RuIrBi (F-43m) by ML-r²SCAN -> mean sound speed 2.0 km/s
WMo3Hf2Se6 (P3m1) by ML-r²SCAN+rVV10 -> mean sound speed 2.4 km/s
Sr<sub>2</sub>MnGa<sub>3</sub>Fe<sub>2</sub>Rh<sub>5</sub> (C2/m, #12) by ML-r²SCAN -> mean sound speed 2.6 km/s
Sr<sub>2</sub>MgTi<sub>6</sub>Zn<sub>2</sub>P<sub>2</sub>O<sub>11</sub> (P3m1, #156) by ML-r²SCAN -> mean sound speed 4.3 km/s